Estimated by a model fitted to DFT

ML-estimated r²SCAN run on fluorite-type CaF₂ [Fm3̄m, no. 225], migration of the S_F–V_F pair, 2+ charge state finished: migration barrier = 1.68 eV
ML-estimated HSE06 run on wurtzite ZnO [P63mc], vacancy of O next to interstitial vanadium (V, which isn't a vacancy) finished: binding energy of the complex for V_O (q = 0) + vanadiumᵢ (q = +2) -> (V_O-vanadiumᵢ) (q = +2) (energy released on pairing) = 0.45 eV
ML-predicted HSE06 run on zinc-blende GaAs [F4̄3m, no. 216], Pd hopping between interstitial positions, neutral charge state finished: migration barrier = 0.37 eV
ML-HSE06 run on 4H-SiC [P63mc], F on Si's site next to W on C's site finished: binding energy of the complex for F_Si (q = 0) + W_C (q = +1) -> (F_Si-W_C) (q = +1) (energy released on pairing) = 3.48 eV
ML-estimated r²SCAN run on α-quartz SiO₂ [P3₂21, no. 154], Ga hopping between interstitial positions, neutral charge state finished: migration barrier = 0.53 eV
surrogate HSE06 run on β-Ga₂O₃ [C2/m, no. 12], complex of a substitutional Re impurity at the Ga site and a substitutional Be impurity at the Ga site (remark: shallow levels aren't counted) finished: transition level ε(0/1+) measured from the VBM = 2.94 eV
surrogate HSE06 run on monoclinic HfO2 [P21/c], N on O's site next to N on O's site (remark: shallow levels aren't counted) finished: transition level ε(4+/6+) measured down from the CBM = 5.2 eV
estimated HSE06 run on wurtzite GaN, complex of a Be interstitial defect and a substitutional Se impurity at the N site finished: binding energy of the complex for Fermi level in the middle of the gap (energy released on pairing) = -1.03 eV
ML-HSE06 run on InGaZnO₄ [P2/m, no. 10], complex of a substitutional Si impurity at the Zn site and a substitutional Be impurity at the Ga site, atomically ordered alloy finished: binding energy of the complex for Be_Ga (q = 0) + Si_Zn (q = +2) -> (Be_Ga-Si_Zn) (q = +2) (energy released on pairing) = 0.17 eV
ML-predicted HSE06 run on zinc-blende ZnTe, complex of a K interstitial defect and a substitutional W impurity at the Zn site finished: binding energy of the complex for W_Zn (q = +2) + Kᵢ (q = +1) -> (W_Zn-Kᵢ) (q = +3) (energy released on pairing) = -0.51 eV
ML-r²SCAN run on Cu2O [Pn-3m], Ag migration by the interstitial mechanism, cuprite, charge +1 finished: migration barrier = 0.31 eV
ML-HSE06 run on zinc-blende SiGe [F-43m], C on Si's site next to Lu on Si's site, an ordered alloy (remark: shallow levels aren't counted) finished: transition level ε(0/1+) measured from the VBM = 0.02 eV
surrogate HSE06 run on ZB InP, complex of a substitutional Ti impurity at the In site and a substitutional As impurity at the In site (remark: shallow levels aren't counted) finished: transition level ε(2+/3+) measured from the VBM = 0.3 eV
estimated HSE06 run on diamond cubic Si [Fd3̄m, no. 227], complex of substitutional Se and substitutional Ag finished: binding energy of the complex for Ag_Si (q = 0) + Se_Si (q = +2) -> (Ag_Si-Se_Si) (q = +2) (energy released on pairing) = 1.24 eV
ML-estimated HSE06 run on 2H-AlN, complex of a substitutional Se impurity at the N site and a substitutional Ag impurity at the Al site (remark: shallow levels aren't counted) finished: transition level ε(2+/3+) measured from the VBM = 0.23 eV
ML-HSE06 run on sinoite (Si₂N₂O), complex of a substitutional Sn impurity at the Si site and a substitutional Cu impurity at the Si site (remark: shallow levels aren't counted) finished: transition level ε(5−/3−) measured from the VBM = 6.04 eV